Machine-learning estimates:

[ML-r²SCAN+U shifted to the HSE06 gap] monoclinic CoPtPaO₆ in P2₁: predicted onset above band gap = 0.099 eV
[ML-r²SCAN shifted to the HSE06 gap] Ba4N2ClF in R-3m: predicted onset above band gap = 0.258 eV
[ML-r²SCAN shifted to the HSE06 gap] monoclinic Cl₄TcH₆ in C2/c: predicted onset above band gap = 0.064 eV
[ML-r²SCAN shifted to the HSE06 gap] Mg2ZnIrO6 in R3: predicted onset above band gap = 0.123 eV
[ML-r²SCAN+rVV10 shifted to the HSE06 gap] triclinic LiCu₃ZrTe₄ in P1: predicted onset above band gap = 0.376 eV
[ML-r²SCAN shifted to the HSE06 gap] trigonal AlAgZnF₆ in P-31c: predicted onset above band gap = 0.909 eV
[ML-r²SCAN+rVV10 shifted to the HSE06 gap] MgN in Pbca: predicted onset above band gap = 0.109 eV
[ML-r²SCAN+rVV10 shifted to the HSE06 gap] triclinic Si₆H₁₅Cl₂N in P-1: predicted onset above band gap = 0.142 eV
[ML-r²SCAN shifted to the HSE06 gap] tetragonal BeGeN₂ in I-42d: predicted onset above band gap = 0.458 eV
[ML-r²SCAN+rVV10 shifted to the HSE06 gap] CaGeTe in C2/m: predicted onset above band gap = 0.327 eV
[ML-r²SCAN+rVV10 shifted to the HSE06 gap] rhombohedral Mg₂SBr₂ in R-3m: predicted onset above band gap = 0.505 eV
[ML-r²SCAN shifted to the HSE06 gap] orthorhombic NaLiAc₂O₄ in Cmcm: predicted onset above band gap = 0.592 eV
[ML-r²SCAN+U shifted to the HSE06 gap] Ta3Ag2WS2O12 in P42mc: predicted onset above band gap = 0.359 eV
[ML-r²SCAN+rVV10 shifted to the HSE06 gap] hexagonal MnTl₃As₃PO₁₂ in P6₃22: predicted onset above band gap = 0.204 eV
[ML-r²SCAN+U shifted to the HSE06 gap] FeCr2GeO6 in C2/c: predicted onset above band gap = 0.149 eV
[ML-r²SCAN+U+rVV10 shifted to the HSE06 gap] tetragonal Tl₃MnF₅ in I4/mcm: predicted onset above band gap = 0.252 eV
[ML-r²SCAN+U shifted to the HSE06 gap] trigonal HgMnTeO₆ in P321: predicted onset above band gap = 0.419 eV
[ML-r²SCAN+rVV10 shifted to the HSE06 gap] triclinic C₂₄H₁₆Cu₄P₃₀ in P-1: predicted onset above band gap = 0.136 eV
[ML-r²SCAN shifted to the HSE06 gap] monoclinic Na₂Zr₆O₁₃ in C2/m: predicted onset above band gap = 0.174 eV
[ML-r²SCAN shifted to the HSE06 gap] PbCdOBr2 in P21/c: predicted onset above band gap = 0.160 eV
[ML-r²SCAN shifted to the HSE06 gap] triclinic CrO₃ in P-1: predicted onset above band gap = 0.070 eV
[ML-r²SCAN shifted to the HSE06 gap] monoclinic CaAl₂GeO₆ in P2₁/c: predicted onset above band gap = 0.157 eV
[ML-r²SCAN+rVV10 shifted to the HSE06 gap] orthorhombic SrBiAgSe₃ in Cmcm: predicted onset above band gap = 0.442 eV
[ML-r²SCAN shifted to the HSE06 gap] monoclinic PbInO(AsO₄) in C2/c: predicted onset above band gap = 0.248 eV
[ML-r²SCAN shifted to the HSE06 gap] RaCaB2O5 in P21/c: predicted onset above band gap = 0.595 eV
[ML-r²SCAN+rVV10 shifted to the HSE06 gap] rhombohedral TlAsO₃ in R-3: predicted onset above band gap = 0.493 eV
[ML-r²SCAN+rVV10 shifted to the HSE06 gap] monoclinic Se₂SO₃F₁₂ in C2/m: predicted onset above band gap = 0.086 eV
[ML-r²SCAN shifted to the HSE06 gap] trigonal KNaPdF₆ in P312: predicted onset above band gap = 0.065 eV
[ML-r²SCAN shifted to the HSE06 gap] tetragonal La₂AgLiO₂Se₂ in P-4m2: predicted onset above band gap = 0.056 eV
[ML-r²SCAN shifted to the HSE06 gap] NaGaH4 in P21/c: predicted onset above band gap = 0.276 eV
[ML-r²SCAN+U shifted to the HSE06 gap] orthorhombic Na₃HfWO₅ in Cmc2₁: predicted onset above band gap = 0.770 eV
[ML-r²SCAN+rVV10 shifted to the HSE06 gap] orthorhombic Rb₂KLiS₂ in Ibam: predicted onset above band gap = 0.148 eV